Estimated by a model fitted to DFT

Crystal & Symmetry & Case & Functional & Remark & Result \\
\hline
zinc blende GaSb & - & interstitial nitrogen (N$_{\mathrm{i}}$) diffusion, 1+ charge state & ML-DFT (r2SCAN) & - & migration barrier 0.79 eV \\
zinc blende AlAs & F$\bar{4}$3m, no. 216 & copper-molybdenum pair (Cu$_{\mathrm{Al}}$–Mo$_{\mathrm{Al}}$) & ML-hybrid DFT (HSE06) & shallow levels aren't counted & (-1/-2) CTL above the VBM 1.78 eV \\
wurtzite GaN & P6$_3$mc, no. 186 & fluorine-lithium pair (F$_{\mathrm{N}}$–Li$_{\mathrm{i}}$) & ML-predicted hybrid DFT (HSE06) & - & binding energy E$_b$ (positive = bound) for neutral pair from neutral constituents 0.44 eV \\
baddeleyite-type HfO$_2$ & - & tin-potassium pair (Sn$_{\mathrm{Hf}}$–K$_{\mathrm{i}}$) & ML-estimated hybrid DFT (HSE06) & - & binding energy E$_b$ (positive = bound) for Sn$_{\mathrm{Hf}}$′′ + K$_{\mathrm{i}}^{•}$ -> (Sn$_{\mathrm{Hf}}$–K$_{\mathrm{i}}$)′ 0.8 eV \\
cuprite (Cu$_2$O) & - & molybdenum-yttrium pair (Mo$_{\mathrm{Cu}}$–Y$_{\mathrm{Cu}}$) & surrogate hybrid DFT (HSE06) & - & binding energy E$_b$ (positive = bound) for Mo$_{\mathrm{Cu}}^{•}$ + Y$_{\mathrm{Cu}}^{•}$ -> (Mo$_{\mathrm{Cu}}$–Y$_{\mathrm{Cu}}$)$^{••}$ -0.09 eV \\
c-In$_2$O$_3$ & - & scandium-manganese pair (Sc$_{\mathrm{In}}$–Mn$_{\mathrm{i}}$) & ML-hybrid DFT (HSE06) & shallow levels aren't counted & (+2/+1) CTL above the VBM 2 eV \\
rutile SnO2 & P42/mnm & Ta on Sn's site next to interstitial Co & estimated hybrid DFT (HSE06) & shallow levels aren't counted & (+3/+2) CTL above the VBM 1.65 eV \\
cubic CdTe & - & iron-tin pair (Fe$_{\mathrm{Cd}}$–Sn$_{\mathrm{Cd}}$) & ML-estimated hybrid DFT (HSE06) & shallow levels aren't counted & (+2/0) CTL below the CBM 0.6 eV \\
HfSiO4 & I41/amd & Ti migration by the interstitial mechanism, zircon-type, charge +3 & ML-predicted DFT (r2SCAN) & - & migration barrier 0.64 eV \\
corundum (Al$_2$O$_3$) & - & arsenic-zirconium pair (As$_{\mathrm{Al}}$–Zr$_{\mathrm{Al}}$) & ML-predicted hybrid DFT (HSE06) & - & binding energy E$_b$ (positive = bound) for As$_{\mathrm{Al}}^{×}$ + Zr$_{\mathrm{Al}}^{•}$ -> (As$_{\mathrm{Al}}$–Zr$_{\mathrm{Al}}$)$^{•}$ 0.6 eV \\
rhombohedral LaAlO3 & R-3c & Cd on La's site next to F on O's site & ML-estimated hybrid DFT (HSE06) & - & binding energy E$_b$ (positive = bound) for Cd$_{\mathrm{La}}^{•}$ + F$_{\mathrm{O}}^{•}$ -> (Cd$_{\mathrm{La}}$–F$_{\mathrm{O}}$)$^{••}$ 0.06 eV \\
h-BN & - & aluminum-titanium pair (Al$_{\mathrm{B}}$–Ti$_{\mathrm{B}}$) & ML-hybrid DFT (HSE06) & - & binding energy E$_b$ (positive = bound) for Al$_{\mathrm{B}}^{×}$ + Ti$_{\mathrm{B}}^{×}$ -> (Al$_{\mathrm{B}}$–Ti$_{\mathrm{B}}$)$^{×}$ 0.33 eV \\
rock salt MgO & - & phosphorus-hydrogen pair (P$_{\mathrm{O}}$–H$_{\mathrm{i}}$) & estimated hybrid DFT (HSE06) & shallow levels aren't counted & (0/-2) CTL above the VBM 6.02 eV \\
rutile TiO$_2$ & - & interstitial phosphorus (P$_{\mathrm{i}}$) diffusion, 1- charge state & estimated DFT (r2SCAN) & - & migration barrier 1.01 eV \\
4H-SiC & - & phosphorus-vacancy pair (P$_{\mathrm{Si}}$–Va$_{\mathrm{C}}$) & estimated hybrid DFT (HSE06) & - & binding energy E$_b$ (positive = bound) for P$_{\mathrm{Si}}^{•}$ + Va$_{\mathrm{C}}^{••}$ -> (P$_{\mathrm{Si}}$–Va$_{\mathrm{C}}$)$^{•••}$ -0.62 eV \\
diamond cubic Si & - & platinum-nickel pair (Pt$_{\mathrm{Si}}$–Ni$_{\mathrm{i}}$) & surrogate hybrid DFT (HSE06) & shallow levels aren't counted & (0/-1) CTL above the VBM 0.82 eV \\